# Neural-network predictions for possibly hypothetical materials

Within ML-r2SCAN+rVV10, TlTaO(SeO₃)₂ (space group Cmcm) (remark: without LO-TO splitting) is found to have a highest optical phonon frequency at Γ of 973 cm-1.
PbSn0.5Ti0.5O3/NaTaO3 on Ca0.5Pb0.5SnO3(001) was studied in an ML model of a dielectric-dependent hybrid + spin-orbit coupling (remark: this method failed a lab check), where its valence band discontinuity ΔEv (positive if higher in PbSn₀.₅Ti₀.₅O₃) equals 0.8 eV.
Within ML-r2SCAN meta-GGA, Ca₁₂MgZr₂Ga₃Ni₄ (space group P3m1) is found to have a modulus of rigidity (G) of 16 GPa.
Within ML-r2SCAN meta-GGA, As₂Te₂S (space group P2₁/c) is found to have a me* of 0.5 m0.
The (201) facet of SrGa₂S₄ (space group P4/mbm) (from the bulk band edges) was studied in ML-r2SCAN meta-GGA, where its ionization energy equals 6.3 eV.
MnCo₂ (space group I4/mmm) was studied in ML-r2SCAN meta-GGA, where its ΔHf equals -0.1 eV/atom.
Within ML-r2SCAN meta-GGA, BaGaAl (space group Imm2) is found to have a plasma frequency of 2.0 eV.
An isolated Hf impurity in fcc Au was studied in ML-r2SCAN meta-GGA, where its solution enthalpy referenced to the pure solute element equals -1.8 eV.